Estimates from a network trained on simulations for possibly hypothetical materials:

We ran ML-r2SCAN on paired Pd-on-Ga and Ga-on-Pd antisites in Ga$_3$Pd [Cmce] (charge: 0) and found that its formation energy of a close antisite pair is 0.93 eV.